# Values estimated by a neural network

| Formula | Symmetry | Functional | DOS(EF) [per eV per atom] |
|---|---|---|---|
| Hf6SiAs2 | P-62m | ML-DFT-r2SCAN | 0.236 |
| Sn2AgFeLa | I-4m2, No. 119 | ML-DFT-r2SCAN | 0.421 |
| Ag2PtPd6 | P1, No. 1 | ML-DFT-r2SCAN | 1.14 |
| Sr6IrZn | R-3 | ML-r2SCAN+rVV10 | 0.707 |
| Pt12Pd5Zn6Ac3Ba8 | C2/c, No. 15 | ML-DFT-r2SCAN | 0.310 |
| Zn20Mn2Zr | Fd-3m, No. 227 | ML-DFT-r2SCAN | 0.263 |
| CaLa4Y3Te8 | P-3 | ML-r2SCAN+rVV10 | 0.600 |
| PdPtSm4 | C2/m, No. 12 | ML-DFT-r2SCAN | 0.85 |
| CaMn6ZnGe3Bi | P4mm, No. 99 | ML-DFT-r2SCAN | 0.417 |
| GaIrNiHg | F-43m, No. 216 | ML-DFT-r2SCAN | 0.452 |
| In2CuAsS2 | I-4m2, No. 119 | ML-DFT-r2SCAN | 0.0072 |
| La2SiO | P4/nmm, No. 129 | ML-DFT-r2SCAN | 0.228 |
| Cu4IrPd3Ba2 | P-4m2, No. 115 | ML-DFT-r2SCAN | 0.400 |
| Bi2Ni2Ba2As3P2 | P6_3mc, No. 186 | ML-r2SCAN+rVV10 | 0.390 |
| V3Ta2Ge | R-3m, No. 166 | ML-DFT-r2SCAN | 0.94 |
| Ba3Bi4Pd4Rh3Au3 | C2/m | ML-r2SCAN+rVV10 | 0.508 |